crystal  symmetry  system  method  remark  result
Ba2 O1 Te1  P4/nmm, tetragonal  N<sub>O</sub> defect  ML-r2SCAN+rVV10 with HSE06 band edges  further charges may be stable  (+/0) thermodynamic transition level above the valence band edge 0.71 eV
As1 Na1 Zn1(10-11) surface  P6<sub>3</sub>/mmc, hexagonal  from the bulk band edges  ML-r2SCAN+rVV10  -  E<sub>vac</sub> − E<sub>VBM</sub> 3.60 eV
Hf6 N1 Zr3  I4, tetragonal  -  ML-r2SCAN+rVV10  -  plasma frequency ω<sub>p</sub> 2.45 eV
S11 Se6 Si9  C2/m, monoclinic  -  ML-hybrid DFT (HSE06)  -  predicted E<sub>g</sub> 2.89 eV
Nb3 Se1 Te3  P6<sub>3</sub>/m, hexagonal  -  ML-DFT (r2SCAN)  without LO-TO splitting  maximum zone-center phonon frequency (no LO-TO splitting) 256 cm^-1
Ba0.5Pb0.5Zr0.5Ge0.5O3/LaSc0.5Lu0.5O3 on CaZrO3(001)  -  -  an ML model of a dielectric-dependent hybrid+SOC  this method failed a lab check  valence band offset of Ba<sub>0.5</sub>Pb<sub>0.5</sub>Zr<sub>0.5</sub>Ge<sub>0.5</sub>O<sub>3</sub> with respect to LaSc<sub>0.5</sub>Lu<sub>0.5</sub>O<sub>3</sub> -0.09 eV
non-crystalline 76.5SiO<sub>2</sub>-23.5La<sub>2</sub>O<sub>3</sub> (mol%)  -  -  ML-DFT (r2SCAN)  a learned potential made the glass  ΔE<sub>form</sub> -3.25 eV per atom
ordered SrBiTe<sub>0.25</sub>Se<sub>0.75</sub>  C2/m, monoclinic  -  ML-HSEsol  -  formation energy -1.33 eV per atom
crystalline VWC<sub>2</sub> electrode on a-HfO<sub>2</sub>  -  -  ML-DFT (r2SCAN)  a learned potential made the glass; this method failed a lab check  gate electrode EWF 4.39 eV
Al<sub>0.1875</sub>Ga<sub>0.8125</sub>P/Ge, coherently strained to (001)-oriented GaAs  -  -  ML-HSE06+SOC  this method failed a lab check  conduction band offset of Ge with respect to Al<sub>0.1875</sub>Ga<sub>0.8125</sub>P 0.07 eV
Bi2 Ca1 Mg2  P-3m1, trigonal  Sn<sub>Bi</sub> defect  ML-r2SCAN+rVV10 with HSE06 band edges  further charges may be stable  (0/-) thermodynamic transition level above the valence band edge 0.00 eV
Nb1 Pd8(2 1 1) surface  I4/mmm, tetragonal  -  ML-DFT (PBEsol)  -  E<sub>surf</sub> 2.08 J m⁻²